Estimates, from a fitted model

For each compound: ML-estimated Young's modulus [GPa]; ML-estimated Debye characteristic temperature [kelvins]
AlH₃RhO₆ | 130 530
Zr₄TiCP₄ | 240 510
monoclinic Ta₀.₂₅Cu₀.₇₅Sb₂ [C2/m, No. 12] | 100 250
Au₂La₂K₂O₇ | 90 290
Hf₀.₄Mo₀.₆B₂ | 500 720
Fe₀.₉₇Ni₀.₀₃ | 200 460
Hf₀.₁Zr₀.₉N | 390 540
CoSr₂N₂O | 100 350
Ti₀.₃₆Al₀.₆₄N | 380 870
NaSr2Co3O6 | 110 380
trigonal Fe₇Au₂ [P3̄m1, No. 164] | 140 280
NCeSi₂ | 160 420
CrNNi | 280 530
Ti₄HfNO₄ | 270 540
Hf₃Ti₂Se₂O₃ | 220 360
YbCa₂Sr₃O₇ | 150 430
V₂WO₇ | 130 400
Al₀.₀₆Fe₀.₉₄N | 180 510
Zr₀.₄₅Ta₀.₅₅B₂ | 552 750
C4GaNO14 | 25 290
WCr₄ | 310 520
WFeO₂ | 210 400
Zn₁₂₆In₁₃ | 100 290
NbCrS₄ | 78 310
CeN₀.₉₄O₀.₀₆ | 190 390
Ca₀.₉₂Eu₃.₀₈In₃Ge₄ | 66 210
AlTi₃N | 230 550
InFe₂C₂ | 200 440
Hf₀.₂Ti₀.₈ | 120 300
Zr0.078Ta0.58Ti0.312V0.03C | 508 650
Co₂Lu₂Si₂C | 200 370
B0.03C0.97 | 699 1700